Output of a DFT surrogate for real and hypothetical materials (not simulated directly).

the GaAs₀.₂₅Sb₀.₇₅–In₀.₄₃₇₅Ga₀.₅₆₂₅As heterointerface, (001) orientation, at the in-plane lattice constant of GaAs was studied in ML-HSE06+SOC, where its predicted Eg(GaAs₀.₂₅Sb₀.₇₅) equals 0.60 eV. Within ML-HSE06+SOC, the In₀.₀₆₂₅Ga₀.₉₃₇₅Sb–AlAs₀.₆₂₅Sb₀.₃₇₅ heterointerface, (001) orientation, at the in-plane lattice constant of GaSb is found to have a predicted Eg(In₀.₀₆₂₅Ga₀.₉₃₇₅Sb) of 0.502 eV. Within ML-HSE06+SOC, the Al₀.₄₃₇₅Ga₀.₅₆₂₅Sb–InAs₀.₈₁₂₅Sb₀.₁₈₇₅ heterointerface, (110) orientation, at the in-plane lattice constant of GaSb is found to have a predicted Eg(Al₀.₄₃₇₅Ga₀.₅₆₂₅Sb) of 1.10 eV. the In₀.₁₂₅Al₀.₆₈₇₅Ga₀.₁₈₇₅N–In₀.₃₁₂₅Ga₀.₆₈₇₅N heterointerface, (0001) orientation, at the in-plane lattice constant of Mg₀.₀₆₂₅Zn₀.₉₃₇₅O was studied in ML-HSE06+SOC, where its predicted Eg(In₀.₁₂₅Al₀.₆₈₇₅Ga₀.₁₈₇₅N) equals 3.80 eV. Within ML-HSE06+SOC, InAs0.75Sb0.25/GaSb on GaAs0.0625Sb0.9375(001) is found to have a predicted Eg(InAs₀.₇₅Sb₀.₂₅) of 0.105 eV. the Si–Si₀.₄₆₈₇₅Ge₀.₅₃₁₂₅ heterointerface, (001) orientation, at the in-plane lattice constant of GaAs was studied in ML-HSE06+SOC, where its predicted Eg(Si) equals 0.67 eV. the In₀.₅Ga₀.₅Sb–In₀.₁₈₇₅Al₀.₇₅Ga₀.₀₆₂₅As₀.₁₈₇₅Sb₀.₈₁₂₅ heterointerface, (110) orientation, at the in-plane lattice constant of InAs was studied in ML-HSE06+SOC, where its predicted Eg(In₀.₅Ga₀.₅Sb) equals 0.314 eV. Within ML-HSE06+SOC, the InAs–ZnS₀.₃₁₂₅Te₀.₆₈₇₅ heterointerface, (001) orientation, at the in-plane lattice constant of GaSb is found to have a predicted Eg(InAs) of 0.270 eV. the AlP–In₀.₉₃₇₅Ga₀.₀₆₂₅As heterointerface, (001) orientation, at the in-plane lattice constant of InP was studied in ML-HSE06+SOC, where its predicted Eg(AlP) equals 1.44 eV. Within ML-HSE06+SOC, Cd0.125Mg0.875S/ZnS on Si(001) is found to have a predicted Eg(Cd₀.₁₂₅Mg₀.₈₇₅S) of 3.73 eV. Within ML-HSE06+SOC, the Si₀.₅Ge₀.₅–Si₀.₆₈₇₅Ge₀.₃₁₂₅ heterointerface, (001) orientation, at the in-plane lattice constant of Si₀.₈₇₅Sn₀.₁₂₅ is found to have a predicted Eg(Si₀.₅Ge₀.₅) of 0.90 eV. Within ML-HSE06+SOC, the In₀.₁₈₇₅Ga₀.₈₁₂₅As–In₀.₃₁₂₅Al₀.₆₈₇₅P heterointerface, (001) orientation, at the in-plane lattice constant of In₀.₃₁₂₅Al₀.₆₈₇₅P is found to have a predicted Eg(In₀.₁₈₇₅Ga₀.₈₁₂₅As) of 1.06 eV.